Task: estimate the ML-r2SCAN+rVV10 result for amorphous phosphorus-tellurium-sulfur (31 at.% P, 41 at.% Te and 28 at.% S) (remark: a learned potential made the glass).
Answer: E-modulus 17.8 GPa

Q: What does ML-r2SCAN+rVV10 give for a-Si:H (30 at.% H, density 1.839 g/cm³) (remark: a learned potential made the glass)?
A: The E-modulus is 59 GPa.

Q: What does ML-r2SCAN+rVV10 give for amorphous Hf57Al30Ti13 oxide (remark: a learned potential made the glass)?
A: The E-modulus is 150 GPa.

Task: estimate the ML-r2SCAN+rVV10 result for a-Si29.1Mg11.3O39.9N19.7 (remark: a learned potential made the glass).
Answer: E-modulus 130 GPa